Learned estimates of DFT results for real and hypothetical materials (not simulated directly):

When Na$_6$Si$_3$Cl$_2$ in P2$_1$/c (temperature: 300) is calculated with ML-r²SCAN, the r2SCAN-BTE orientationally averaged lattice thermal conductivity at 300 K in the isotopically pure limit is 0.7 W/mK. We ran ML-r²SCAN on Mg$_5$Ag$_{10}$Ge$_5$Te$_8$S$_{12}$ in C2 (at 300 K) and found that its isotopically pure lattice thermal conductivity is 0.5 W/mK.